The numbers that follow are not calculations or measurements: all are machine-learned estimates of what the specified method would give. Some random noise has been added.

The estimated HSE06 prediction for the pair stabilization energy (energy saved by combining two neutral defects into a neutral complex) of a pair of adjacent defects in wurtzite GaN comprising substitutional Te on the N site and the vanadium-on-Ga substitution is 0.9 eV.
The short answer is that the estimated HSE06 binding energy (energy released when two neutral defects form a neutral pair) for the centre in fluorite CaF2 resulting from the capture of a single Zn interstitial by the Ca vacancy is 9.52 eV.
Within the estimated HSE06 approximation, the pair binding energy for one Fe atom in place of a host Be atom with one Nb atom in place of a host Be atom as its nearest neighbour in wurtzite BeO (remark: all defects neutral) takes the value 2.00 eV.
The estimated r2SCAN+rVV10 data give the work of separation (relaxed separated slabs minus the joined interface, per unit area, with the impurity on its preferred side) for the Ag(111)/VN(001) (rock salt structure) junction incorporating Mg at an areal density of 4.8 nm^-2 (remark: this method has passed no lab check, and failed one on pairs that react) as 1.45 J/m2.
The estimated HSE06 neutral-pair binding energy (positive when the pair is more stable than its separate neutral parts) for the 1NN complex of substitutional Bi on the F site with one Li atom in place of a host Ca atom in fluorite CaF2 is 4.8 eV.
The pair binding energy (energy of the isolated neutral defects minus that of the neutral pair) that estimated HSE06 assigns to a complex of Zn on the Sr sublattice and a single Sb atom replacing Ti at nearest-neighbour separation in tetragonal SrTiO3 is 0.6 eV.
For a defect pair in La2O3 (P-3m1) with the Te_O substitutional defect next to Se occupying one O site, the neutral complex binding energy at the estimated HSE06 level of theory is -1.28 eV.
In this work, the film-substrate work of separation (including relaxation, with the impurity remaining on the surface where it is more stable) for a film of NiAl(110) on ZrC(001) (rock salt structure) with a sheet density of 8.3e14 N atoms per cm² at the interface (remark: this method has passed no lab check, and failed one on pairs that react) at the estimated r2SCAN+rVV10 level is about 2.1 J/m2.
In the case of the first-neighbour pair formed by Na at an interstitial site and one Mo atom in place of a host Ti atom in TiO2 (I41/amd) (remark: all defects neutral), the pair binding energy from estimated HSE06 is 2.69 eV.
The table lists the estimated HSE06 binding energy for a single H atom replacing Ge and a single N interstitial on neighbouring sites in germanium (remark: all defects neutral) as 2.8 eV.
The estimated HSE06 data give the neutral complex binding energy for the Cl interstitial and a single Sb atom replacing Si in adjacent positions in the 3C-SiC lattice as 1.7 eV.
Result for the In(101)/baddeleyite-type ZrO2(001) junction incorporating F at an areal density of 3.7 nm^-2 (remark: not checked against measurements), estimated r2SCAN level, impurity-modified work of separation: 0.93 J/m².
In this work, the neutral-state binding energy for a single W vacancy as a nearest neighbour of an extra Fe atom between lattice sites in WSe2 (P63/mmc) at the estimated HSE06 level is about 3.7 eV.
Here the segregation energy (minimum dopant energy over interface sites minus its energy within the semiconductor) for an interstitial W atom located at the SiGe(001)/Y (hcp) boundary (remark: an idealized interface) is given by estimated r2SCAN as -3.47 eV.
For reference, the estimated HSE06 pairwise binding energy for the nearest-neighbour pair of the Na_i defect and one H atom in place of a host N atom in GaN (remark: all defects neutral) is 2.8 eV.
The estimated r2SCAN+rVV10 result for the relaxed separation work (lower of the values for leaving the impurity on the film or on the substrate) of Re(0001) bonded to rock salt-type NbN(001) with 5.2e14 atoms/cm² of N in between (remark: this method has passed no lab check, and failed one on pairs that react) is about 2.58 J/m2.
For reference, the estimated r2SCAN+rVV10 work of separation (relaxed separated slabs minus the joined interface, per unit area, with the impurity on its preferred side) for an interface holding O at a coverage of 0.60 ML between Cr(110) and TaN(001) (rock salt structure) (remark: this method has passed no lab check, and failed one on pairs that react) is 2.05 J/m2.
